{"formula": "YGeAsO6", "sg": "P4_2nm, No. 102", "xc": "ML-DFT-r2SCAN", "F_vib(100 K) [meV atom⁻¹]": 75.4}
{"formula": "Pt3Te", "sg": "R-3", "xc": "ML-DFT-r2SCAN", "F_vib(100 K) [meV atom⁻¹]": 11.8}